Estimates from a network trained on simulations for possibly hypothetical materials (not calculations):

When MnScSbO6 (space group P4, tetragonal) is calculated with ML-HSE06 hybrid DFT, the estimated bandgap is 2.84 eV.
When MgCl2 (0001) [P-3m1] deposited on SiO2 (10-10) [P3221] is calculated with ML-r2SCAN+rVV10 with HSE06 band edges, the VBO (film relative to the substrate) is 0.94 eV.
We ran ML-HSE06 + spin-orbit coupling on Si0.5625Ge0.4375/In0.875Ga0.125P on GaAs(001) (remark: this method failed a lab check) and found that its VBO (first layer relative to the second layer) is 0.45 eV.
When Sr3In4TeAs4 (space group Pnma, orthorhombic) is calculated with ML-r2SCANh, the estimated bandgap is 1.01 eV.
When HfIr6Al5 (space group Cmmm) is calculated with ML-r2SCAN meta-GGA, the bulk modulus is 247 GPa.
When Ce7Y7ZrTeSe14S7 (space group Cmcm) is calculated with ML-r2SCAN+rVV10, the formation energy is -2.22 eV per atom.
We ran ML-GGA-PBEsol on intermetallic LaRh3Pt2 (space group P63/mcm, hexagonal) and found that its bulk modulus is 200 GPa.
When amorphous (Hf0.69Si0.24Ti0.07)O2 is calculated with ML-r2SCAN meta-GGA (remark: a learned potential made the glass), the DC dielectric constant is 14.3.
We ran ML-r2SCAN with HSE06 band edges on Nb_Ti in CaTiTeO6 (space group P312, trigonal) (remark: further charges may be stable) and found that its E(−/0) - E_VBM is 3.97 eV.
We ran ML-r2SCAN meta-GGA on TbScW4Au3C3 (space group R3m, rhombohedral) and found that its plasma energy is 3.34 eV.
When intermetallic Sr4Ca3Ag (space group P4/mmm, tetragonal) is calculated with ML-r2SCAN meta-GGA, the plasma energy is 3.13 eV.
We ran ML-r2SCAN with HSE06 band edges on a VIr3/InP (100) Schottky contact (remark: this method failed a lab check) and found that its barrier height ΦBn is 0.41 eV.